compound	symmetry	system	functional	remark	result
BaNi$_{2}$Ir	R3m, No. 160	-	ML-r2SCAN meta-GGA	-	estimated energy band gap 0.00 eV
crystalline RhC/Al$_{2}$O$_{3}$	-	-	ML-r2SCAN meta-GGA	a learned potential made the glass; this method failed a lab check	effective work function of the metal on the dielectric 4.50 eV
Rb$_{3}$W$_{2}$N$_{5}$	I4$_{1}$, No. 80	interstitial hydrogen atom	an ML model of the study of a defect (r2SCAN, against HSE06's band edges)	further charges may be stable	formation energy of the defect with the Fermi level at mid-gap, under growth conditions that favour it 0.52 eV
silicon hafnium oxide glass (Si$_{0.92}$Hf$_{0.08}$O$_{2}$)	-	-	ML-r2SCAN+rVV10	a learned potential made the glass	mass per unit volume 2.65 g/cm³
Ga–Si–As–Te glass (14 at.% Ga, 12 at.% Si, 24 at.% As and 50 at.% Te)	-	-	an ML model of a learned potential	-	density (d) 4.85 g/cm³
Li$_{2}$GeMo$_{3}$O$_{8}$	P6$_{3}$mc, No. 186	-	ML-HSE06 hybrid DFT	without LO-TO splitting	highest optical phonon frequency at Γ 810 cm⁻¹
Zn$_{0.375}$Cd$_{0.625}$Se/Si$_{0.8125}$Ge$_{0.1875}$, coherently strained to (001)-oriented InP	-	-	ML-HSE06 + SOC	this method failed a lab check	conduction band offset of Si$_{0.8125}$Ge$_{0.1875}$ with respect to Zn$_{0.375}$Cd$_{0.625}$Se -0.17 eV
H23C24SNO5	P2/m	(201) surface, from the bulk band edges	ML-HSE06 hybrid DFT	-	valence band maximum below the vacuum level 5.91 eV
Ac$_{2}$TlGaO$_{6}$	Cm, No. 8	-	ML-HSE06 hybrid DFT	-	ion-clamped dielectric constant 4.43
ZrNiRhZn	F$\bar{4}$3m, No. 216	-	ML-r2SCAN+rVV10	-	estimated energy band gap 0.00 eV
Sr$_{2}$ScRhO$_{5}$	R32, No. 155	-	ML-HSE06 hybrid DFT	-	ε$_{s}$ 15.6
Pa2Ta3O5	Pmn21	-	ML-DFT (PBEsol)	-	room-temperature resistivity 65 uOhm cm